{"compound": "bilayer ZrI2", "method": "ML-r2SCAN+rVV10", "remark": "this method failed a lab check", "work of separation [J/m²]": 0.250}